Zr2ZnAl (P4/mmm), (001) surface
functional: ML-DFT (PBEsol)
surface energy: 1.88 J/m2

Rh2B2Al3 (Ibam), (110) surface
functional: ML-r2SCAN meta-GGA
surface energy: 1.42 J/m2